# Neural-network predictions for known or invented materials (not calculations)

ML-r2SCAN+rVV10 run on SnS (P1, #1) finished: vibrational free energy (200 K) = -3.3 meV/atom
ML-r2SCAN run on CsCaNdTe3 (Pmmn) finished: vibrational free energy (200 K) = -24.6 meV/atom
ML-r2SCAN+rVV10 run on RbHf2Br9 (P2/c, #13) finished: vibrational free energy (200 K) = -23.0 meV/atom
ML-r2SCAN+rVV10 run on CoSnCr4Te8 (F-43m, #216) finished: vibrational free energy (200 K) = -3.9 meV/atom
ML-r2SCAN run on HgCl2 (Fm-3m) finished: vibrational free energy (200 K) = -18.0 meV/atom
ML-r2SCAN+rVV10 run on Sr2BeAs2 (Cmc21) finished: vibrational free energy (200 K) = 9.5 meV/atom
ML-r2SCAN run on Na3Li3P2O8 (I4/m, #87) finished: vibrational free energy (200 K) = 73.0 meV/atom
ML-r2SCAN run on Ca2Cr5O9 (P4/mmm) finished: vibrational free energy (200 K) = 60.4 meV/atom
ML-r2SCAN+rVV10 run on Cs2AgP2 (I-42m, #121) finished: vibrational free energy (200 K) = -16.4 meV/atom
ML-r2SCAN run on Mn2ScO5 (Cmcm, #63) finished: vibrational free energy (200 K) = 63.4 meV/atom
ML-r2SCAN run on Ta2Pd3Ru3 (P-4m2) finished: vibrational free energy (200 K) = 6.4 meV/atom